Estimated by a model fitted to DFT

Compound, Symmetry, Case, Functional, "Association energy (Zr_Si× + Hᵢ′ ⇌ (Zr_Si–Hᵢ)′, positive = bound) [eV]"
beta-trisilicon tetranitride, P6₃/m, nearest-neighbor Hᵢ–Zr_Si pair, surrogate HSE06, 0.93